# Predictions of a model fitted to DFT for materials that may not exist

With ML-r2SCAN+rVV10, we obtain for In3Ag4HgTe6P2 [#227] a tensile modulus of 36.0 GPa.